{"formula": "BaGeTeO6", "sg": "P-6c2", "case": "F on O's site, in the growth that favours it most", "xc": "ML-r2SCAN with HSE06 band edges", "remark": "further charges may be stable", "formation energy in the +1 charge state with the Fermi level at the valence band maximum [eV]": -1.94}
{"formula": "BeCu2SiS4", "sg": "I-42m, No. 121", "case": "substitutional Pd on the S site, growth conditions most conducive to defect formation", "xc": "ML-r2SCAN with HSE06 band edges", "remark": "further charges may be stable", "formation energy in the +1 charge state with the Fermi level at the valence band maximum [eV]": 1.73}
{"formula": "TiCaTeO6", "sg": "P312, No. 149", "case": "substitutional N on the O site, growth conditions most conducive to defect formation", "xc": "ML-r2SCAN with HSE06 band edges", "remark": "further charges may be stable", "formation energy in the +1 charge state with the Fermi level at the valence band maximum [eV]": 3.15}
{"formula": "Sb4Se3S3", "sg": "Pmc2_1, No. 26", "case": "H interstitial, growth conditions most conducive to defect formation", "xc": "ML-r2SCAN+rVV10 with HSE06 band edges", "remark": "further charges may be stable", "formation energy in the +1 charge state with the Fermi level at the valence band maximum [eV]": -0.01}